Properties predicted by machine learning

K2NaScAs2 in Ibam, at 300 K by ML-r2SCAN+rVV10 → heat capacity weighted anharmonic linewidth percent of frequency 1.93
ordered Hg<sub>0.5</sub>Mg<sub>0.5</sub>O in Pmn2<sub>1</sub>, orthorhombic, T/K = 300 by ML-r2SCAN+rVV10 → heat capacity weighted anharmonic linewidth percent of frequency 2.33
O4 Ta1 V1 in P2<sub>1</sub>/c, monoclinic, T/K = 300 by ML-r2SCAN+U+rVV10 → heat capacity weighted anharmonic linewidth percent of frequency 1.80
ordered Hf<sub>0.5</sub>Ti<sub>0.5</sub>O<sub>2</sub> in P-1, triclinic, T/K = 300 by ML-DFT-r2SCAN → heat capacity weighted anharmonic linewidth percent of frequency 2.13
CaP3 in C2/m, at 300 K by ML-DFT-r2SCAN → heat capacity weighted anharmonic linewidth percent of frequency 1.48
C8H7NO4S in P-1, at 300 K by ML-DFT-r2SCAN → heat capacity weighted anharmonic linewidth percent of frequency 5.06
Li1 O2 Sb1 in C2/c, monoclinic, T/K = 300 by ML-r2SCAN+rVV10 → heat capacity weighted anharmonic linewidth percent of frequency 5.27
As1 Cd1 Ge1 P1 in Cc, monoclinic, T/K = 300 by ML-DFT-r2SCAN → heat capacity weighted anharmonic linewidth percent of frequency 0.99
ordered Ca<sub>0.5</sub>Sr<sub>0.5</sub>AgP in P-3m1, trigonal, T/K = 300 by ML-r2SCAN+rVV10 → heat capacity weighted anharmonic linewidth percent of frequency 2.46
Mg1 S2 V1 in R-3m, rhombohedral, T/K = 300 by ML-r2SCAN+U → heat capacity weighted anharmonic linewidth percent of frequency 0.97
Lu2 O11 Ti4 in C2/c, monoclinic, T/K = 300 by ML-DFT-r2SCAN → heat capacity weighted anharmonic linewidth percent of frequency 3.13
LiGaSi<sub>2</sub>O<sub>6</sub> clinopyroxene in C2/c, monoclinic, T/K = 300 by ML-DFT-r2SCAN → heat capacity weighted anharmonic linewidth percent of frequency 3.03